ML-r2SCAN+rVV10 with HSE06 band edges predicts that a BiGaO₃(010) [Pcca]/ZrO₂(100) [Pca2₁] junction has a valence-band edge of BiGaO₃ above that of ZrO₂ of 2.15 eV.
ML-r2SCAN+rVV10 with HSE06 band edges predicts that Fm-3m NaBr(100) on Pmn21 Ag3AsS4(010) has a valence-band edge of NaBr above that of Ag₃AsS₄ of -1.17 eV.
ML-r2SCAN+rVV10 with HSE06 band edges predicts that a RuAl₂(101) [Fddd]/GaN(110) [F4̄3m] junction has a valence-band edge of RuAl₂ above that of GaN of 2.52 eV.
ML-r2SCAN+rVV10 with HSE06 band edges predicts that a CaCl₂(110) [Pnnm]/MgF₂(110) [P4₂/mnm] junction has a valence-band edge of CaCl₂ above that of MgF₂ of 2.84 eV.
ML-r2SCAN+rVV10 with HSE06 band edges gives a Si(110) [Fd3̄m]/AlN(101̄0) [P6₃mc] junction a valence-band edge of Si above that of AlN of 2.83 eV.
ML-r2SCAN+rVV10 with HSE06 band edges gives a ZrO₂(001) [P4₂/nmc]/BaSe(100) [Fm3̄m] junction, lattice match 2 a valence-band edge of ZrO₂ above that of BaSe of -3.05 eV.
ML-r2SCAN+rVV10 with HSE06 band edges gives an AlGaN₂(100) [Pmc2₁] [wurtzite (11-20)]/K₃AuO(110) [Pm3̄m] junction a valence-band edge of AlGaN₂ above that of K₃AuO of -1.82 eV.
ML-r2SCAN+rVV10 with HSE06 band edges predicts that a CaMgC₂O₆(101̄1) [R3̄]/LaCuOS(102) [P4/nmm] junction, lattice match 2 has a valence-band edge of CaMgC₂O₆ above that of LaCuOS of -3.50 eV.